crystal & space group & system & theory & ionisation energy [eV] \\
\hline
Rb8OBr3Cl3 & R-3m & (11-20) surface, from the bulk band edges & ML-HSE06 & 3.5 \\
(11-20) AlGaAsP surface & R3m, No. 160 & from the bulk band edges & ML-r2SCAN & 5.4 \\
Be4ZrN4 & I422 & (100) surface, from the bulk band edges & ML-r2SCAN & 4.8 \\
(10-110) Mg4LiF9 surface & R3m, No. 160 & from the bulk band edges & ML-HSE06 & 10.7 \\
(210) ZnAg2Cl4 surface & Fd-3m, No. 227 & from the bulk band edges & ML-HSE06 & 7.5 \\
Ni2SiO4 & Fd-3m & (110) surface, from the bulk band edges & ML-r2SCAN & 7.1 \\
(1-21) Cu3K2Ge5O14 surface & P-1, No. 2 & from the bulk band edges & ML-HSE06 & 7.4 \\
(010) Mn3BaKBS7 surface & P2_1/c, No. 14 & from the bulk band edges & ML-HSE06 & 5.7 \\
AgInS2 (silver indium sulfide) & I-42d, No. 122 & (102) face, from the bulk band edges & ML-r2SCAN & 5.9 \\
(001) TiSrBaSe4 surface & P2_1/m, No. 11 & from the bulk band edges & ML-HSE06 & 4.3 \\
(12-1) Fe2Ge2O7 surface & P2_1/m, No. 11 & from the bulk band edges & ML-r2SCAN & 7.9 \\
(110) VNbF6 surface & Fm-3m, No. 225 & from the bulk band edges & ML-r2SCAN+U & 4.6 \\
ThCu2P2 & P-3m1 & (10-13) surface, from the bulk band edges & ML-HSE06 & 4.3 \\
(112) CoNiMg30O32 surface & P4/mmm, No. 123 & from the bulk band edges & ML-HSE06 & 5.7 \\
(001) Ga4P3As surface & I-42m, No. 121 & from the bulk band edges & ML-HSE06 & 5.2 \\
Cu2Fe2Sn4O13 & P21/m & (001) surface, from the bulk band edges & ML-r2SCAN+U & 7.3 \\